Machine-learning estimates, not calculations

[ML-estimated r²SCAN+rVV10] HfRu (110) on top of perovskite CaSnO3 (001) (remark: this method failed a lab check: work of separation): work of interfacial separation = 3.52 J m⁻²
[ML-estimated r²SCAN+rVV10] Ti3Al (0001) on top of MoP (0001): work of interfacial separation = 5.17 J m⁻²
[ML-estimated r²SCAN+rVV10] P4mm BaTiO3(100) on Pnnm FeP2(101): work of interfacial separation = 1.91 J m⁻²
[ML-estimated r²SCAN+rVV10] Li (110)–orthorhombic perovskite-structured LaScO3 (100) interface (remark: this method failed a lab check: a work of adhesion's change between two substrates): work of separation (WoS) = 1.19 J m⁻²
[ML-estimated r²SCAN+rVV10] Er2O2Se (0001) on top of MoO3 (100): work of interfacial separation = 0.47 J m⁻²
[ML-estimated r²SCAN+rVV10] YIr2 (100) on top of NiSb (10-10): work of interfacial separation = 2.92 J m⁻²
[ML-estimated r²SCAN+rVV10] CuAl2 (211) on top of TiRu (111): work of interfacial separation = 4.63 J m⁻²
[ML-estimated r²SCAN+rVV10] Ni2Si (100) on top of Pd (111): work of interfacial separation = 4.21 J m⁻²